Rough figures, taken from calculations and perturbed at random.

For C2/m TiO(201) on Cmcm BaCu4S3(011) (remark: this method failed a lab check: a barrier's change between two metals on one substrate), we find the approximate r²SCAN+rVV10 with HSE06 band edges Φ_Bp to be 0.87 eV.
In the approximate r²SCAN with HSE06 band edges description of VGe₂/4H-SiC(0001̄) (remark: this method failed its lab check), the Φ_Bp is about 1.59 eV.
The approximate r²SCAN with HSE06 band edges result for the Φ_Bp of V₂Ga₅/Ge(111) (remark: this method failed its lab check) is -0.05 eV.
Modelling Y₅Ge₃/4H-SiC(0001) (remark: this method failed its lab check) with approximate r²SCAN with HSE06 band edges, one finds that the Φ_Bp is about 1.91 eV.
The value we adopt for the approximate r²SCAN+rVV10 with HSE06 band edges Φ_Bp of Cmcm BaPd(010) on Pn-3m Cu2O(110) (remark: this method failed a lab check: a barrier's change between two metals on one substrate) is 1.84 eV.
Within approximate r²SCAN+rVV10 with HSE06 band edges, the Φ_Bp for LiZn(111) deposited on MgS(100) (remark: this method failed a lab check: a barrier's change between two metals on one substrate) comes to about 2.87 eV.
According to approximate r²SCAN+rVV10 with HSE06 band edges, the Φ_Bp for Sn(100) deposited on Bi₂GeTe₄(0001) (remark: this method failed a lab check: a barrier's change between two metals on one substrate) equals 0.44 eV.
Estimated Φ_Bp for Pt₂Te₃(0001) deposited on YCuS₂(001) (remark: this method failed a lab check: a barrier's change between two metals on one substrate) (approximate r²SCAN+rVV10 with HSE06 band edges): 1.4 eV.
Evaluating the Φ_Bp for Pt₂Si/H-terminated diamond(111) (remark: this method failed its lab check) with approximate r²SCAN with HSE06 band edges gives about 0.62 eV.
Approximate r²SCAN+rVV10 with HSE06 band edges | TiSb₂(110) deposited on MgV₂O₆(001) (remark: this method failed a lab check: a barrier's change between two metals on one substrate) | Φ_Bp | 3.7 eV
For a system consisting of ScCo₂/Ge(111) (remark: this method failed its lab check), the approximate r²SCAN with HSE06 band edges Φ_Bp is 0.08 eV.
According to approximate r²SCAN+rVV10 with HSE06 band edges, the Φ_Bp for the CuZn(110)/1L GeS junction (remark: this method failed a lab check: a barrier's change between two contacts, against spectra) equals 0.8 eV.
For crystalline Zr3VN4 on amorphous ZrO2 with 7 O/nm² between them (remark: a learned potential made the glass; doubtful), we find the approximate r²SCAN with HSE06 band edges Φ_Bp to be about 3.21 eV.
If approximate r²SCAN with HSE06 band edges is used for largely disordered Ba₃Zr/ZrO₂, with 7 interfacial O atoms per nm² (remark: a learned potential made the glass; doubtful), the resulting Φ_Bp is about 4.68 eV.
